Estimates for ideal, clean interfaces

{"formula": "CaMg2N2(10-11) (P-3m1) with a Si3Ge(210) (P-4m2) [diamond structure (310)] overlayer", "xc": "surrogate r2SCAN+rVV10", "work of separation per unit area [J/m^2]": 1.88}
{"formula": "P3121 Se(10-10) on C2/m In2Ge2O7(010)", "xc": "surrogate r2SCAN+rVV10", "work of separation per unit area [J/m^2]": 0.58}
{"formula": "YF3(010) (Pnma) with a VP(10-10) (P6_3/mmc) overlayer", "xc": "surrogate r2SCAN+rVV10", "remark": "this method failed a lab check: work of separation", "work of separation per unit area [J/m^2]": 0.29}
{"formula": "Pm-3m HfRu(111) on P63/mmc V2GaC(0001)", "xc": "surrogate r2SCAN+rVV10", "work of separation per unit area [J/m^2]": 4.94}
{"formula": "HgCdTe2(001) (P-4m2) [zincblende (100)] with a Cu2CdSnTe4(001) (I-42m) overlayer", "xc": "surrogate r2SCAN+rVV10", "work of separation per unit area [J/m^2]": 0.4}
{"formula": "Mg(10-10) (P6_3/mmc) with an Ag(111) (Fm-3m) overlayer", "xc": "surrogate r2SCAN+rVV10", "work of separation per unit area [J/m^2]": 1.79}
{"formula": "MoP(0001) (P-6m2) with a TiSe2(0001) (P-3m1) overlayer", "xc": "surrogate r2SCAN+rVV10", "work of separation per unit area [J/m^2]": 2.35}
{"formula": "Fm-3m Th(111) on Pm-3m MgPd(110)", "xc": "surrogate r2SCAN+rVV10", "work of separation per unit area [J/m^2]": 2.41}
{"formula": "Cu2MgSiSe4(010) (Pmn2_1) with a HfRu(100) (Pm-3m) overlayer", "xc": "surrogate r2SCAN+rVV10", "remark": "this method failed a lab check: work of separation", "work of separation per unit area [J/m^2]": 2.27}
{"formula": "Pm-3n Nb3Ge(100) on Fm-3m KBr(100)", "xc": "surrogate r2SCAN+rVV10", "remark": "this method failed a lab check: work of separation", "work of separation per unit area [J/m^2]": 0.57}
{"formula": "InSb(110) (F-43m) with a Ca3WO6(010) (P2_1/c) overlayer", "xc": "surrogate r2SCAN+rVV10", "work of separation per unit area [J/m^2]": 0.73}
{"formula": "AlGaN2(100) (Pmc2_1) [wurtzite (11-20)] with a Rb2S(110) (Fm-3m) overlayer", "xc": "surrogate r2SCAN+rVV10", "work of separation per unit area [J/m^2]": 0.77}
{"formula": "AgScO2(01-12) (R-3m) with a Nb3S4(10-10) (P6_3/m) overlayer", "xc": "surrogate r2SCAN+rVV10", "remark": "this method failed a lab check: work of separation", "work of separation per unit area [J/m^2]": 1.31}
{"formula": "Pd3Te2(021) (Cmcm) with an Au(111) (Fm-3m) overlayer", "xc": "surrogate r2SCAN+rVV10", "work of separation per unit area [J/m^2]": 1.82}
{"formula": "I4/mcm TiSb2(110) on Cm ScAl3N4(010) [wurtzite (11-20)]", "xc": "surrogate r2SCAN+rVV10", "remark": "this method failed a lab check: work of separation", "work of separation per unit area [J/m^2]": 1.31}
{"formula": "Pb2O3(100) (P2_1/c) with a Ga2AsP(112) (P-4m2) [zincblende (110)] overlayer", "xc": "surrogate r2SCAN+rVV10", "work of separation per unit area [J/m^2]": 1.37}
{"formula": "RuSb2(010) (Pnnm) with a SrCaSi(101) (Pnma) overlayer", "xc": "surrogate r2SCAN+rVV10", "work of separation per unit area [J/m^2]": 1.6}
{"formula": "Ba3As2O8(0001) (R-3m) with an AgLaOS(001) (P4/nmm) overlayer", "xc": "surrogate r2SCAN+rVV10", "work of separation per unit area [J/m^2]": 0.77}
{"formula": "La4Ti3O12(10-14) (R-3) with an YIr2(100) (Fd-3m) overlayer", "xc": "surrogate r2SCAN+rVV10", "remark": "this method failed a lab check: work of separation", "work of separation per unit area [J/m^2]": 1.75}
{"formula": "Pb2OClF(111) (Cmme) with a Fe3O4(100) (Fd-3m) overlayer", "xc": "surrogate r2SCAN+rVV10", "remark": "this method failed a lab check: work of separation", "work of separation per unit area [J/m^2]": 0.85}
{"formula": "Mg(0001) in contact with ZnWO4(010)", "xc": "surrogate r2SCAN+rVV10", "remark": "this method failed a lab check: a work of adhesion's change between two substrates", "interface separation energy [J/m^2]": 1.09}
{"formula": "Au(001) in contact with KTaO3(110)", "xc": "surrogate r2SCAN+rVV10", "remark": "this method failed a lab check: a work of adhesion's change between two substrates", "interface separation energy [J/m^2]": 0.64}
{"formula": "Bi(0001) in contact with Ti-terminated Ti5Si3(0001)", "xc": "surrogate r2SCAN+rVV10", "remark": "this method has passed no lab check, and failed one on pairs that react", "interface separation energy [J/m^2]": 2}
{"formula": "PdSi(011) (Pnma) with an AuSn4(001) (Ccce) overlayer", "xc": "surrogate r2SCAN+rVV10", "work of separation per unit area [J/m^2]": 1.62}